Estimates, from a fitted model

# ML-estimated polycrystalline Young's modulus [GPa]; ML-estimated heat conductivity [W/m·K]; ML-estimated average atomic volume [Å^3]; ML-estimated θ_D [kelvin]
Cu3Al = 119 151 12.40 334
Al2Nd2SrS7 = 79 0.94 22.2 320
Zr4MoCN4 = 370 16.2 11.73 575
CdNi2ZrSb2 = 118 2.58 19.37 284
La3Se2TeN = 70 1.49 27.9 208
EuSi3 = 127 9.6 18.67 384
Nd1.92Pr0.08Zr2O7 = 220 1.84 13.87 508
Nb2.7Ge1.3 = 262 19.2 16.83 422
PdB = 193 39.5 10.32 374
Rh6Sc7 = 147 124 16.83 360
V8N7 = 390 24.6 9.07 754
Sm2In3SnP9S32 = 30.5 1.22 24.8 224
Pt2.6Rh1.4 = 256 85 14.54 318
Zr4Eu8I9N7 = 60 1.99 25.5 201
Fe0.06Ti0.94C0.97 = 456 30.7 10.41 898
SnTe2C = 31.4 1.80 26.3 156
Cu2Au3 = 97 201 15.02 214
Ni12Sc2As7 = 164 2.84 13.23 360
Ti0.13V0.87C = 468 25.1 9.40 932
Sr4Ge3As6O19 = 89 1.87 14.45 362
CrGe2 = 206 3.87 14.39 467
Yb0.1Nb0.9 = 97 19.7 18.87 241
As3C3Ca3Co = 66 2.62 20.0 293
V8Hf2C9N = 408 16.6 10.11 714